According to ML-DFT-r2SCAN, Y2IrMgAl4 (Amm2) has an imaginary part of the interband dielectric function at 5 eV of 8.11.